Surrogate-model predictions

[ML-r2SCAN+rVV10] SrWO₄(101) [I4₁/a] with a Nb₂Se₃(101̄) [P2₁/m] overlayer (remark: this method failed a lab check: work of separation): work of separation = 0.5 J/m2
[ML-r2SCAN+rVV10] PrOCl(001) [P4/nmm] with an YB₄(110) [P4/mbm] overlayer (remark: this method failed a lab check: work of separation): work of separation = 0.7 J/m2